Predictions of a model fitted to DFT for possibly hypothetical materials (not first-principles results):

formula	symmetry	system	theory	remark	result
NbSc2B5	Pmma	-	ML-PBEsol	-	bulk modulus 219 GPa
Y2C on Si(111)	-	-	ML-r2SCAN with HSE06 band edges	this method failed a lab check	electron barrier 0.31 eV
AgTa/a-Al2O3 interface	-	-	ML-r2SCAN	a learned potential made the glass	unrelaxed work of separation 0.81 J/m²
In3Se4	C2/m	-	ML-r2SCAN	-	estimated band gap 0.04 eV
LiNdZrO4	R-3m	(10-17) surface	ML-r2SCAN	-	surface energy 0.89 J/m²
Pt2CuAl4	R-3m	(01-18) surface	ML-r2SCAN	-	work function 4.55 eV
ZnCaSi2P4	I-4	V_Si migration, ion charge: 3, path: the easiest	ML-r2SCAN on a learned potential's paths	-	migration barrier 0.91 eV
AuHf3B2	P-3m1	(0001)-oriented surface	ML-PBEsol	-	work function 4.15 eV
CaBeAsH	P4/nmm	-	ML-HSE06 with spin-orbit coupling where it matters, averaged at 300 K, over all directions	-	mean hole mass in HSE06 0.42 mₑ
SnZn2Ba2Sb4	C2/m	-	ML-r2SCAN+rVV10	-	formation energy -0.60 eV per atom
CsKS	P4/nmm	-	ML-r2SCAN	without LO-TO splitting	highest zone-center phonon frequency 186 cm⁻¹
Rh2PdSe4	C2/m	(0 0 1)-oriented surface	ML-r2SCAN+rVV10	-	work function 5.29 eV
amorphous SiO2/HfO2 with an oxide layer of 75% Eu and 25% Ga	-	-	ML-r2SCAN	a learned potential made the glass; this method failed a lab check; the HfO2 is largely crystalline	threshold shift -0.326 V
Zn4PdRh2	I4/mmm	(1 1 6)-oriented surface	ML-r2SCAN	-	work function 4.54 eV
a-Te64Se31Sb5	-	-	ML-r2SCAN+rVV10	a learned potential made the glass	density 5.44 g/cm³
amorphous Se29As12Te59	-	-	an ML model of a learned potential	-	density 5.29 g/cm³
PtBiS3	P3	-	ML-r2SCAN+rVV10	-	formation energy -0.34 eV per atom
CuRe/a-HfO2 interface	-	-	ML-r2SCAN	a learned potential made the glass	unrelaxed work of separation 1.57 J/m²
GaLa3C	Cmcm	(1 5 0)-oriented surface	ML-r2SCAN	-	work function 2.59 eV
Ag4Cu2Al15Na9S30	Pna21	-	ML-r2SCAN, averaged at 300 K, over all directions	-	mean hole mass 7.0 mₑ
NaAgUSe3	Cmcm	(010) surface, from the bulk band edges	ML-r2SCAN+rVV10	-	ionization potential 3.68 eV
Ni7Nb2Pu8Ca7O34F2	Pc	O vacancy	ML-DD-RSH-CAM	further charges may be stable	transition level above valence band (+1/0) 3.33 eV
Cr2Si2PdRh	Cm	-	ML-r2SCAN	-	shear modulus 68 GPa
ErH2/AlAs (110) metal-semiconductor junction	-	-	ML-r2SCAN with HSE06 band edges	this method failed a lab check; 4f levels left out	electron barrier 0.61 eV